According to ML-r2SCAN+rVV10, amorphous Al78Fe22 oxide (remark: a learned potential made the glass) has a Young's modulus of 149 GPa. According to ML-r2SCAN, the (10-10) surface of ThAuSn (space group P-62m) has a surface energy of 1.09 J/m2. According to ML-r2SCAN, Al4Co3Pd (space group Pmmm) has a plasma frequency of 4.38 eV. According to ML-r2SCAN, FeTaCuB metallic glass (atomic ratio Fe:Ta:Cu:B = 63:16:6:15) (remark: a learned potential made the glass; the modulus is about 15% above a fully relaxed glass's) has a Young's modulus of 161 GPa.